ML estimates for possibly hypothetical materials (not calculations).

Mg3Li2Ge2 (space group Ibam, No. 72) / ML-r²SCANh / static permittivity: 22.4
Tc2Mg2Ti3Sb4 (space group Imm2, No. 44), (100) surface / ML-r²SCAN+rVV10 / surface energy: 1.31 J/m2
Mn10V2GeWO20 (space group P-1, No. 2) / ML-r²SCAN+U / energy of formation: -2.16 eV/atom
Pt3Os on amorphous HfSiO4 with 7 O/nm² between them / ML-r2SCAN (remark: a learned potential made the glass; this method failed a lab check) / effective work function: 6.39 eV
Ir16Cr9Zn2Sc3 (space group F222, No. 22) / ML-r2SCAN / phonon-limited resistivity at 300 K: 92 μΩ cm
zirconia covered by largely disordered lutetium / ML-r2SCAN (remark: a learned potential made the glass; this method failed a lab check) / effective work function: 3.54 eV
aluminum (111)/scandium oxide (110) / ML-r²SCAN+rVV10 (remark: this method failed a lab check) / work of separation: 1.09 J/m²
ScCuBaTe2S (space group Cmcm, No. 63), barium-site vacancy (V_Ba) / ML-r²SCAN+rVV10 with HSE06 band edges (remark: further charges may be stable) / transition level above valence band (0/-1): 0.00 eV
Al3Cu2Ge6Ru12Au (space group Pmmm, No. 47) / ML-r2SCAN / predicted band gap: 0.00 eV
Rb4Ba4Pa3AsO16 (space group P3m1), (11-20) surface / ML-r2SCAN / ionization energy: 4.08 eV
platinum (001)/B-terminated aluminum diboride (10−14) / ML-r²SCAN+rVV10 (remark: this method failed a lab check) / work of separation: 4.50 J/m²
amorphous Co68Mg15Ge13La4 oxide / ML-r²SCAN+rVV10 (remark: a learned potential made the glass) / density: 5.10 g/cm³
a-Si0.41As0.34Se0.25 / an ML model of a learned potential / density: 3.68 g/cm³
Pt6ScGe4 (space group P-6m2, No. 187) / ML-r2SCAN / bulk modulus: 186 GPa
HfCa2N2 (space group R-3m, No. 166) / ML-r2SCAN / energy of formation: -1.38 eV/atom
CuCaSF (space group P4/nmm, No. 129), cobalt on the copper site (Co_Cu) / ML-r²SCAN with HSE06 band edges (remark: further charges may be stable) / transition level above valence band (0/-1): 2.58 eV
I41/amd ZrSiO4(100) on Pm-3m Ni3Si(110) / ML-r²SCAN+rVV10 (remark: this method failed a lab check) / work of separation: 1.76 J/m²
ZrSrSi2O7 (space group C2, No. 5) / ML-DD-r²SCANH with spin-orbit coupling / predicted band gap: 8.32 eV
Al2Rb3As3 (space group P21/m, No. 11), rubidium-site vacancy (V_Rb) / ML-r²SCAN+rVV10 with HSE06 band edges (remark: further charges may be stable) / transition level above valence band (0/-1): 0.20 eV
BaAu6Bi2 (space group Immm), (010) surface / ML-RPBE / adsorption energy of O by RPBE: 1.26 eV
Ta12YGd3O36 (space group Cm, No. 8), oxygen-site vacancy (V_O), under the most favorable growth conditions for the defect / ML-r²SCAN with HSE06 band edges (remark: further charges may be stable) / formation energy with Fermi level in mid gap: -1.07 eV
LiH4IO6·H2O (space group P-1) / ML-G0W0 with spin-orbit coupling / predicted band gap: 6.19 eV
C12H15Br3 (space group P-1, No. 2), (-311) surface / ML-r²SCAN+rVV10 / ionization energy: 5.85 eV
TmCaKH6 (space group P-6, No. 174) / ML-r2SCAN / mean electron mass: 1.22 m_e
C3H10NO5P (space group P21/c, No. 14) / ML-r²SCAN+rVV10 / mean electron mass: 2.34 m_e
LaBS3 (space group Pna21) / ML-r2SCAN / hole mass: 2.75 m_e
amorphous Sn72As22In6 oxide / ML-r²SCAN+rVV10 (remark: a learned potential made the glass) / formation energy: -1.70 eV/atom
Sc8Al7Ni21AsRh8 (space group P1, No. 1) / ML-r2SCAN / plasma frequency: 2.05 eV
Pr2Si2S7 (space group P21/c, No. 14) / ML-r²SCANh (remark: 4f levels left out) / predicted band gap: 3.41 eV
Sc19Si20 (space group Cm, No. 8), (20-1) surface / ML-RPBE / adsorption energy of NH by RPBE: -0.87 eV
Ga0.5In0.5P/Al0.5In0.5As, coherently strained to (001)-oriented Ge0.9Sn0.1 / ML-HSE06 + SOC (remark: this method failed a lab check) / electron barrier from the first layer into the second: -0.01 eV
Ta2Ba3O5N2 (space group Cmc21, No. 36) / ML-r2SCAN / predicted band gap: 1.81 eV